Machine-learning estimates for real and hypothetical materials (not simulated directly):

| formula | symmetry | case | functional | remark | result |
|---|---|---|---|---|---|
| Mg2Mn3Zn4F18 | R3c | - | ML-r2SCAN and HSE06 | - | ion-clamped dielectric constant 2.17 |
| Zr2Te | P42/mnm | (110) surface plane | an ML model of the study of adsorption in HSE06+D4 (starting from r2SCAN's structures) | - | CO adsorption energy (HSE06+D4) -2.94 eV |
| La2Rh3CuAs4 | P-4m2 | - | ML-DFT-r2SCAN | - | estimated energy band gap 0.00 eV |
| amorphous Ge41Se37Te22 | - | - | ML-r2SCAN+rVV10 | a learned potential made the glass | elastic modulus (E) 23.1 GPa |
| Ni(111) on Al2SiO5(001) (andalusite structure) | - | - | ML-r2SCAN+rVV10 with HSE06 band edges | - | Ec − EF at the interface 3.72 eV |
| Y2O3 (yttrium oxide) | Ia-3 | Ca at the Y position, in the growth regime where the defect forms most readily | ML-r2SCAN with HSE06 band edges | further charges may be stable | formation energy ΔEf with the Fermi level at the center of the bandgap -0.11 eV |
| Ni3Cu3Zn2C | P-62m | - | ML-DFT-r2SCAN | - | shear modulus G 61 GPa |
| Pm-3m PrHg (110) with a P63/mmc Co (0001) overlayer | - | - | ML-r2SCAN+rVV10 | this method failed a lab check | separation work 2.75 J/m^2 |
| non-crystalline AlAsTe (atomic ratio Al:As:Te = 5:13:82) | - | - | ML-r2SCAN+rVV10 | a learned potential made the glass | material density 5.50 g/cc |
| amorphous Nb92Ni8 oxynitride with 45% N | - | - | ML-r2SCAN with HSE06's shift | a learned potential made the glass; this method failed a lab check | estimated Eg (Tauc) 2.91 eV |
| Al2Ni9Ag3Sn2 | P-31m | aluminum–tin anti-site defect pair, charge: 0 | ML-DFT-r2SCAN | - | energy cost of swapping two nearby atoms -0.05 eV |
| Ba2CrNbSe6 | C2/m | Se vacancy hopping, ion charge: -2, path: the easiest | ML-HSE06 on a learned potential's paths | - | barrier height for migration 0.78 eV |